Estimates for ideal, clean interfaces

hexagonal Cr₂AlC(0001) on rhombohedral CrBr₃(0001) was studied in ML-r²SCAN+rVV10 (remark: this method failed a lab check: work of separation), where its work of separation equals 0.41 J/m².

hexagonal Sm(0001) on hexagonal LaCu₂(10-10) was studied in ML-r²SCAN+rVV10, where its work of separation equals 2.55 J/m².

Within ML-r²SCAN+rVV10, tetragonal HfH₂(112) on fcc Cu(111) is found to have a work of separation of 2.4 J/m².

monoclinic BaBiO₃(010) on cubic FeSi(110) was studied in ML-r²SCAN+rVV10, where its work of separation equals 2.75 J/m².

Within ML-r²SCAN+rVV10, fcc Pt(111) on cubic GaP(110) (remark: this method failed a lab check: work of separation) is found to have a work of separation of 2.61 J/m².

Within ML-r²SCAN+rVV10, cubic TiN(100) on orthorhombic PtGe₂(110) is found to have a work of separation of 1.1 J/m².

Within ML-r²SCAN+rVV10, CsCl-type NdZn(110) on cubic Xe(110) (remark: this method failed a lab check: work of separation) is found to have a work of separation of 0.26 J/m².

cubic Fe₄N(100) on hexagonal YGa₂(0001) was studied in ML-r²SCAN+rVV10, where its work of separation equals 3.37 J/m².